At the ML-r2SCAN meta-GGA level, Ce3Nb2Si3 [P63/mcm] shows a plasma frequency of 1.62 eV.
According to ML-r2SCAN meta-GGA, orthorhombic GaPt6Ni [Fmmm] has a plasma frequency of 4.59 eV.
According to ML-r2SCAN meta-GGA, rhombohedral PtPd2Ca [R-3m] has a plasma frequency of 3.17 eV.
According to ML-r2SCAN meta-GGA, tetragonal Ga4Rh3Co [P4/mmm] has a plasma frequency of 4.28 eV.
According to ML-r2SCAN meta-GGA, monoclinic Eu4Yb2Ge3 [C2] has a plasma frequency of 0.72 eV.
According to ML-r2SCAN meta-GGA, tetragonal Mn4YCa2GeN3 [P4/mmm] has a plasma frequency of 1.76 eV.
At the ML-r2SCAN meta-GGA level, Ga2Fe3Si8As2Ru3 [P-42m] shows a plasma frequency of 1.48 eV.
According to ML-r²SCAN+rVV10, monoclinic Bi3Sc6AsSe2 [C2/m] has a plasma frequency of 3.27 eV.
According to ML-r2SCAN meta-GGA, orthorhombic RuHo2B6 [Pbam] has a plasma frequency of 1.55 eV.
At the ML-r2SCAN meta-GGA level, Ti3ZnAs [Cmcm] shows a plasma energy ħω_p (r2SCAN) of 2.79 eV.
According to ML-r2SCAN meta-GGA, cubic CuS [F-43m] has a plasma frequency of 6.09 eV.
At the ML-r2SCAN meta-GGA level, rhombohedral CuAgPdLa [R3m] shows a plasma frequency of 4.33 eV.